Machine-learning estimates, not calculations

| Compound | Theory | Remark | Result |
|---|---|---|---|
| Ir (111) on top of Si-terminated CoSi (111) | ML-r2SCAN+rVV10 | this method has passed no lab check, and failed one on pairs that react | separation work 4.1 J/m² |
| film of cubic LaS (100) on orthorhombic NiSi (011) | ML-r2SCAN+rVV10 | - | ideal work of separation (W_sep) 1.88 J/m² |
| film of hexagonal LaGa2 (10-11) on tetragonal Mo2B (001) | ML-r2SCAN+rVV10 | - | ideal work of separation (W_sep) 3 J/m² |
| film of tetragonal TiH2 (101) on B1 HoAs (100) | ML-r2SCAN+rVV10 | - | ideal work of separation (W_sep) 1.21 J/m² |
| Li (110) on top of V-terminated SrVO3 (001) | ML-r2SCAN+rVV10 | this method has passed no lab check, and failed one on pairs that react | separation work 2.18 J/m² |
| film of hexagonal WN (0001) on Fe2P-type Pd2Si (0001) | ML-r2SCAN+rVV10 | - | ideal work of separation (W_sep) 4.39 J/m² |
| film of Nowotny–Juza LiZnP (110) on tetragonal CuBSe2 (101) | ML-r2SCAN+rVV10 | - | ideal work of separation (W_sep) 1.07 J/m² |
| film of B2 NdZn (110) on monoclinic NbAs2 (20-1) | ML-r2SCAN+rVV10 | - | ideal work of separation (W_sep) 2.44 J/m² |